Surrogate-model predictions

film of C2/m Ti₈Se₃(001) on Pm3̄m PrMg(110) by surrogate r2SCAN+rVV10 -> work of separation 2.13 J/m²
P-6m2 WC(10-10) on Pm-3m SrMg(100) by surrogate r2SCAN+rVV10 -> work of separation 2.81 J/m²
film of P6₃/mmc VP(101̄0) on Pm3̄m SmRh(100) by surrogate r2SCAN+rVV10 -> work of separation 3.62 J/m²
film of P3̄m1 ZrTe₂(0001) on P6₃/mmc Mg(101̄0) by surrogate r2SCAN+rVV10 -> work of separation 0.73 J/m²
film of Pm3̄m NbIr₃(111) on P3̄m1 TiSe₂(0001) by surrogate r2SCAN+rVV10 -> work of separation 1.61 J/m²
film of R3̄c Ni₃C(011̄2) on P2/c MgWO₄(010) by surrogate r2SCAN+rVV10 (remark: this method failed a lab check: work of separation) -> work of separation 1.26 J/m²
film of C2/m Ni₃Sn₄(100) on Pm3̄m VIr₃(100) by surrogate r2SCAN+rVV10 -> work of separation 4.14 J/m²
film of P6₃/mmc PdTe(101̄0) on Fd3̄m NdMg₂(100) by surrogate r2SCAN+rVV10 -> work of separation 2.33 J/m²
film of Pm3̄m TbMg(110) on P2₁3 CoSi(110) by surrogate r2SCAN+rVV10 -> work of separation 2.88 J/m²
P63/mmc Ti(0001) on R-3 ZnTiO3(10-14) by surrogate r2SCAN+rVV10 (remark: this method failed a lab check: work of separation) -> work of separation 3.47 J/m²
film of P6₃/mmc Ti₃SiC₂(0001) on P4/mmm FePt(101) by surrogate r2SCAN+rVV10 -> work of separation 4.68 J/m²
film of Pm3̄m ZrRu(100) on I4/mmm Na₄OI₂(001) by surrogate r2SCAN+rVV10 (remark: this method failed a lab check: work of separation) -> work of separation 0.99 J/m²
film of P4₂/mnm Ti₂N(111) on I4̄2m Cu₂ZnSiTe₄(103) by surrogate r2SCAN+rVV10 (remark: this method failed a lab check: work of separation) -> work of separation 2.34 J/m²
film of Cmcm SrSn(001) on Pm3̄m SrMg(111) by surrogate r2SCAN+rVV10 -> work of separation 1.19 J/m²
film of R3̄c ScBO₃(101̄1) on P6₃/mmc WS₂(0001) by surrogate r2SCAN+rVV10 -> work of separation 0.27 J/m²
film of C2/m NbAs₂(201̄) on I4/mmm Sr₂TiO₄(110) by surrogate r2SCAN+rVV10 (remark: this method failed a lab check: work of separation) -> work of separation 1.08 J/m²
film of Pm3̄m HoMg(100) on P4₃2₁2 ZnP₂(001) by surrogate r2SCAN+rVV10 (remark: this method failed a lab check: work of separation) -> work of separation 2.19 J/m²
film of I4/m Nb₅Te₄(110) on Im3̄m Cr(110) by surrogate r2SCAN+rVV10 -> work of separation 1.92 J/m²
film of P3̄m1 PtTe₂(0001) on R3̄ ScCl₃(0001) by surrogate r2SCAN+rVV10 (remark: this method failed a lab check: work of separation) -> work of separation 0.19 J/m²
Cmcm ZrSi2(021) on R-3 BaSnF6(11-20) by surrogate r2SCAN+rVV10 (remark: this method failed a lab check: work of separation) -> work of separation 0.58 J/m²
film of P4₂/mnm IrO₂(100) on P3̄m1 Hf₂N₂S(0001) by surrogate r2SCAN+rVV10 (remark: this method failed a lab check: work of separation) -> work of separation 2.62 J/m²
Im-3m Fe(110) on Pm-3m TiIr3(110) by surrogate r2SCAN+rVV10 -> work of separation 5.09 J/m²
film of P2₁/m ZrSe₃(001) on F4̄3m BN(110) by surrogate r2SCAN+rVV10 -> work of separation 0.28 J/m²
film of R3̄m Pt₂Te₃(0001) on Im3̄m Cr(100) by surrogate r2SCAN+rVV10 -> work of separation 1.43 J/m²
film of Fm3̄m NdSb(100) on Pm3̄m ScPt(110) by surrogate r2SCAN+rVV10 -> work of separation 1.48 J/m²
film of Pm3̄m RuAl(100) on Fm3̄m HfO₂(110) by surrogate r2SCAN+rVV10 (remark: this method failed a lab check: work of separation) -> work of separation 2.11 J/m²
film of P6₃/mcm Zr₅Al₃C(101̄1) on R3̄m KSmS₂(101̄4) by surrogate r2SCAN+rVV10 (remark: this method failed a lab check: work of separation) -> work of separation 1.4 J/m²
Cmcm FeAl6(100) on P42/mnm MgF2(110) by surrogate r2SCAN+rVV10 (remark: this method failed a lab check: work of separation) -> work of separation 0.72 J/m²
film of Fm3̄m YP(100) on P2₁3 RuSi(110) by surrogate r2SCAN+rVV10 (remark: this method failed a lab check: work of separation) -> work of separation 1.77 J/m²
film of P6₃/mmc Co(101̄1) on I4̄2m Cu₂CdGeTe₄(110) by surrogate r2SCAN+rVV10 (remark: this method failed a lab check: work of separation) -> work of separation 1.88 J/m²
P-6m2 TaN(10-10) on Im-3 IrP3(100) by surrogate r2SCAN+rVV10 (remark: this method failed a lab check: work of separation) -> work of separation 0.75 J/m²
Fm-3m HfN(100) on R-3m Sb(0001) by surrogate r2SCAN+rVV10 -> work of separation 1.07 J/m²